Estimates, from a fitted model

# ML-estimated thermal conductivity [W/m·K]
Cu3NbS3.97Se0.03 is 3.92
Al0.3Ga0.7P is 29.7
DyNbSn (F-43m) is 7.7
potassium trifluoroberyllate is 3.08
Co5P0.2As0.8B2 is 11.2
HfNiBi is 11.7
Se0.03Li0.97ZnBi is 3.03
Cd0.07Zn0.93Te is 5.6